Learned estimates of DFT results for known or invented materials (not calculations)

[ML-r²SCAN with HSE06's shift] S-Te-Ge-Se glass (41 at.% Te, 14 at.% Ge and 3 at.% Se, balance S) (remark: a learned potential made the glass; this method failed a lab check): predicted Tauc gap = 0.91 eV
[ML-r²SCAN with HSE06's shift] Se-Ge-Sb glass (15 at.% Ge and 10 at.% Sb, balance Se) (remark: a learned potential made the glass; this method failed a lab check): predicted Tauc gap = 1.58 eV
[ML-r²SCAN with HSE06's shift] Se-Sb-Ge-S glass (22 at.% Sb, 18 at.% Ge and 5 at.% S, balance Se) (remark: a learned potential made the glass; this method failed a lab check): predicted Tauc gap = 1.54 eV
[ML-r²SCAN with HSE06's shift] Ba-Al-O glass (cation ratio Ba:Al = 95:5) (remark: a learned potential made the glass; this method failed a lab check): predicted Tauc gap = 3.48 eV
[ML-r²SCAN with HSE06's shift] tantalum silicon oxide glass (Ta0.65Si0.35O2.325) (remark: a learned potential made the glass; this method failed a lab check): predicted Tauc gap = 4.93 eV
[ML-r²SCAN with HSE06's shift] tungsten barium hafnium titanium oxide glass (W0.53Ba0.22Hf0.16Ti0.09O2.31) (remark: a learned potential made the glass; this method failed a lab check): predicted Tauc gap = 4.36 eV
[ML-r²SCAN with HSE06's shift] Ge-Sb-Te glass (31 at.% Sb and 31 at.% Te, balance Ge) (remark: a learned potential made the glass; this method failed a lab check): predicted Tauc gap = 0.27 eV
[ML-r²SCAN with HSE06's shift] tellurium silicon boron oxide glass (Te0.53Si0.38B0.09O1.955) (remark: a learned potential made the glass; this method failed a lab check): predicted Tauc gap = 3.77 eV
[ML-r²SCAN with HSE06's shift] amorphous Hf69Y21Al10 oxynitride with 19% N (remark: a learned potential made the glass; this method failed a lab check): predicted Tauc gap = 4.02 eV
[ML-r²SCAN with HSE06's shift] amorphous Al46Hf28Sc18Sr8 oxide (remark: a learned potential made the glass; this method failed a lab check): predicted Tauc gap = 5.76 eV
[ML-r²SCAN with HSE06's shift] strontium hafnium phosphorus oxide glass (Sr0.7Hf0.25P0.05O1.325) (remark: a learned potential made the glass; this method failed a lab check): predicted Tauc gap = 4.72 eV
[ML-r²SCAN with HSE06's shift] amorphous As15Ti15Te47S23 (remark: a learned potential made the glass; this method failed a lab check): predicted Tauc gap = 0.87 eV
[ML-r²SCAN with HSE06's shift] Sb-Ge-Te-Se glass (17 at.% Ge, 15 at.% Te and 14 at.% Se, balance Sb) (remark: a learned potential made the glass; this method failed a lab check): predicted Tauc gap = 0.28 eV
[ML-r²SCAN with HSE06's shift] amorphous Al43B41Ge16 oxide (remark: a learned potential made the glass; this method failed a lab check): predicted Tauc gap = 5.49 eV
[ML-r²SCAN with HSE06's shift] amorphous Si51Y39Al10 oxide (remark: a learned potential made the glass; this method failed a lab check): predicted Tauc gap = 6.38 eV
[ML-r²SCAN with HSE06's shift] amorphous B56Al44 oxynitride with 26% N (remark: a learned potential made the glass; this method failed a lab check): predicted Tauc gap = 5.42 eV